## amorphous Sn62Li23Si15 oxide
ML-r2SCAN+rVV10 results
remark: a learned potential made the glass
dens.: 5.3 g cm⁻³

## melt-quenched amorphous Hf<sub>0.41</sub>Ti<sub>0.33</sub>Zr<sub>0.26</sub>O<sub>0.86</sub>N<sub>0.76</sub>
ML-r2SCAN+rVV10 results
remark: a learned potential made the glass
dens.: 7.1 g cm⁻³

## a-Fe<sub>53</sub>B<sub>26</sub>Sr<sub>21</sub>
ML-r2SCAN results
remark: a learned potential made the glass
dens.: 5.1 g cm⁻³

## amorphous As24Sb35Te28Se13
ML-r2SCAN+rVV10 results
remark: a learned potential made the glass
dens.: 5.6 g cm⁻³